Ce6WO12 (R-3) by ML-r²SCAN => rigidity modulus 58 GPa
Cu3H12C9Br3N2O (P-1) by ML-r2SCAN+rVV10 => effective mass of electrons 6.0 mₑ
Tm2Rh2Al (Immm) by ML-r²SCAN => intraband plasma frequency 4.09 eV
RhPSe (P213), V_Rh, at the defect's most favorable μ limit by ML-r2SCAN with HSE06 band edges (remark: further charges may be stable) => formation energy with the Fermi level at midgap 3.01 eV
La6FeS3N5 (P2/m) by ML-r²SCAN => formation energy from the elements -1.79 eV per atom
Al0.6875Ga0.3125As0.3125Sb0.6875/In0.875Ga0.125As heterojunction on In0.9375Ga0.0625As(001) by ML-HSE06 + spin-orbit coupling (remark: this method failed a lab check) => conduction band step from the first layer to the second layer -1.25 eV
Pd8Sn16H (Immm) by ML-r²SCAN => bulk elastic modulus 87 GPa
CaPtTiAs (P4/nmm), neutral V_Ti, at the Ti-rich extreme by ML-r²SCAN => E_f 2.06 eV